Learned estimates of DFT results for known or invented materials (not simulated directly)

ZnTcO3F3 in P2_1, No. 4 by ML-r2SCAN+rVV10 → effective mass of electrons 8 m_e